amorphous Be0.7Zr0.3O1.3 on Ge was studied in ML-r2SCAN with hybrid band edges (remark: a learned potential made the glass; this method failed a lab check), where its CBO (insulator relative to the semiconductor) equals 3.0 eV.

Within ML-r2SCAN+U, Na2Al(SO4)2·4H2O in P21/c is found to have a formation energy per atom of -1.6 eV atom⁻¹.

Within ML-DFT (r2SCAN), (SnO2)0.624(ZnO)0.317(Ga2O3)0.058 glass (remark: a learned potential made the glass) is found to have an εs of 14.

Within ML-r2SCAN+rVV10, Sn20In10Te13Se57 glass (at.%) (remark: a learned potential made the glass) is found to have a modulus of elasticity in tension of 25 GPa.

a trigonal TiSe2(0001)/orthorhombic Al2TiO5(010) stack was studied in ML-r2SCAN+rVV10 with HSE06 band edges (remark: this method failed a lab check), where its n-SBH equals 1.2 eV.

Fm-3m LiCl(100) on I-42d CuAlS2(101) was studied in ML-r2SCAN+rVV10 with HSE06 band edges, where its VBO (film relative to the substrate) equals -3.0 eV.

Within ML-DFT (r2SCAN), a Sr5Si3 contact to AlGaN2(000-1) is found to have an interface energy of 1.0 J/m².

GaNiO3 in #161 was studied in ML-r2SCAN+U, where its formation energy per atom equals -1.5 eV atom⁻¹.

ZnMg2P2 in #156 was studied in ML-HSEsol, where its high-frequency dielectric constant equals 9.

Within ML-DFT (r2SCAN), ZnVO5As in #62 is found to have a shear modulus μ of 49 GPa.

(SiO2)0.713(La2O3)0.149(SrO)0.138 glass was studied in ML-DFT (r2SCAN) (remark: a learned potential made the glass), where its formation energy per atom (ΔEf) equals -3.2 eV atom⁻¹.

Within ML-DFT (r2SCAN), an YAg contact to β-Ga2O3(100) is found to have an interface energy of -5.1 J/m².

The (11-1) face of UCa3P4 in #13 was studied in ML-DFT (r2SCAN), where its γ_surf equals 0.7 J/m².

A neutral vanadium-site vacancy (v_V) in VTiAs2 in #164 (V-rich regime) was studied in ML-DFT (r2SCAN), where its defect formation enthalpy ΔHf equals 2.0 eV.

Within ML-hybrid DFT (HSE06), ZnY2P2N4O3 in #7 is found to have a predicted VBM–CBM gap of 4.6 eV.

The (110) surface of Tc12Fe17 in I-43m was studied in ML-DFT (r2SCAN), where its WF equals 4.5 eV.

1L PtSe2 supported on MoSi2(110) was studied in ML-r2SCAN+rVV10 with HSE06 band edges (remark: this method failed a lab check), where its n-SBH equals 0.8 eV.

a two-layer TiTeS slab was studied in ML-r2SCAN+rVV10 (remark: this method failed a lab check), where its work of adhesion (Wad) equals 0.32 J/m².

Within ML-DFT (r2SCAN), Li4Sr3BaAs4 in #2 is found to have a high-frequency dielectric constant of 7.7.

Within ML-DFT (r2SCAN), SnZn2PdSr in #44 is found to have an unscreened plasma frequency of 5.2 eV.

The (100) face of Zn2Nb2Ba2Sb4O19 in #14 was studied in ML-r2SCAN+rVV10, where its γ_surf equals 1.2 J/m².

Within ML-r2SCAN+rVV10 with HSE06 band edges, C2/m Zn2V2O7(110) on Fm-3m Li2S(110) is found to have a VBO (film relative to the substrate) of -1.7 eV.

A neutral Ba-site vacancy (v_Ba) in Co2V8BaSi4O24 in #39 (Ba-rich regime) was studied in ML-r2SCAN+U, where its defect formation enthalpy ΔHf equals 6.2 eV.

A Cl dopant on an O site (ClO) in RbBePO4 (rubidium beryllium phosphate) in #33 was studied in ML-hybrid DFT (HSE06) (remark: further charges may be stable), where its ε(+/0) − Ev equals 4.6 eV.